Estimated by a model fitted to DFT

baddeleyite-type HfO2, nearest-neighbor pair of niobium on the hafnium site and boron on the hafnium site / estimated HSE06 (remark: shallow levels aren't counted) / -1/-2 level relative to the VBM 4.65 eV
monoclinic ZrO2, complex of substitutional calcium on the zirconium sublattice and interstitial potassium / surrogate HSE06 (remark: shallow levels aren't counted) / +1/-1 charge-state transition energy above the VBM 1.11 eV